Machine-learning estimates, not calculations

- Si, substitutional Pd atom complexed with interstitial vanadium: ML-estimated HSE06 hybrid DFT binding energy E$_b$ for ($\mathrm{Pd_{Si}}$–$\mathrm{vanadium_{i}}$) (q = +2) from $\mathrm{Pd_{Si}}$ (q = 0) + $\mathrm{vanadium_{i}}$ (q = +2) (energy cost of separating the pair) 0.86 eV
- theta-Al$_2$O$_3$, nearest-neighbor $\mathrm{B_{Al}}$–$\mathrm{N_{O}}$ pair: estimated HSE06 hybrid DFT (remark: shallow levels aren't counted) E(−/0) - E$_{VBM}$ 2.76 eV
- rhombohedral LiTaO$_3$ [R3c], $\mathrm{Sn_{i}}$ diffusion, rhombohedral, +2 charge state: surrogate r2SCAN meta-GGA migration barrier 1.8 eV
- h-BN [P63/mmc], Ga on N's site next to interstitial Fe: surrogate HSE06 hybrid DFT binding energy E$_b$ for E$_F$ at midgap (energy cost of separating the pair) 2.3 eV
- α-quartz GeO2 [P3121], Si on O's site next to interstitial Cu: ML-HSE06 hybrid DFT (remark: shallow levels aren't counted) E$_{CBM}$ - E(0/+) 2.37 eV
- bixbyite In$_2$O$_3$ [Ia$\bar{3}$], nearest-neighbor $\mathrm{Ga_{In}}$–$\mathrm{Cu_{i}}$ pair: ML-predicted HSE06 hybrid DFT binding energy E$_b$ for neutral defects (energy cost of separating the pair) 0.39 eV
- GaAs (gallium monoarsenide), complex formed by nitrogen in an interstitial position and a bromine-on-arsenic substitution: estimated HSE06 hybrid DFT binding energy E$_b$ for ($\mathrm{Br_{As}}$–$\mathrm{N_{i}}$) (q = +1) from $\mathrm{Br_{As}}$ (q = +2) + $\mathrm{N_{i}}$ (q = -1) (energy cost of separating the pair) 1.26 eV
- cubic CoSi$_2$ [Fm$\bar{3}$m], Ti–vacancy pair moving on the Si sublattice, fluorite-type: estimated r2SCAN meta-GGA migration barrier 2.04 eV